Estimated by a model fitted to DFT

The nearest-neighbour configuration of substitutional Ge on the Al site and interstitial Cu in α-Al2O3 was studied in ML-HSE06 (remark: shallow levels aren't counted), where its +3/+2 level, VBM-referenced equals 2.16 eV.